Machine-learning estimates, not calculations

## NiSi(001)/LiPd(10-10) interface
estimated r²SCAN+rVV10 results
work of separation: 3.42 J/m2

## P63/mmc Li3P(10-10) on R-3m SnSb2Te4(0001)
estimated r²SCAN+rVV10 results
work of separation: 0.39 J/m2